ML estimates for real and hypothetical materials (not first-principles results).

We ran ML-r²SCAN with HSE06 band edges on Zr_La in trigonal La2O3 (P-3m1) (in the growth limit that most favours this defect) (remark: further charges may be stable) and found that its formation energy with Fermi level in mid gap is -0.44 eV. When Mg_Na in orthorhombic ZrCuNaS3 (Cmcm) (in the growth limit that most favours this defect) is calculated with ML-r²SCAN with HSE06 band edges (remark: further charges may be stable), the formation energy with Fermi level in mid gap is 0.74 eV. We ran ML-r²SCAN with HSE06 band edges on Nd_Mg in alpha-Mg2GeO4 (in the growth limit that most favours this defect) (remark: further charges may be stable) and found that its formation energy with Fermi level in mid gap is 0.66 eV. We ran an ML model of the study of a defect (r²SCAN, against HSE06's band edges) on interstitial H in Li2TiMoO6 (R3) (remark: further charges may be stable) and found that its defect's formation energy in mid-gap, under the growth that favours it is -0.46 eV. When V on O's site in AlGeO3 (P-31m) (in the growth that favours it most) is calculated with ML-r²SCAN with HSE06 band edges (remark: further charges may be stable), the formation energy with Fermi level in mid gap is 5.16 eV. We ran ML-r²SCAN with HSE06 band edges on Zn_Bi in half-Heusler BiPdDy (in the growth limit that most favours this defect) (remark: further charges may be stable) and found that its formation energy with Fermi level in mid gap is 1.21 eV. We ran ML-r²SCAN with HSE06 band edges on Nb_W in triclinic W2Cs2O7 (P-1) (in the growth limit that most favours this defect) (remark: further charges may be stable) and found that its formation energy with Fermi level in mid gap is 0.95 eV. When Sc vacancy in ScFeO3 (R-3c) (in the growth that favours it most) is calculated with ML-r²SCAN with HSE06 band edges (remark: further charges may be stable), the formation energy with Fermi level in mid gap is 2.08 eV.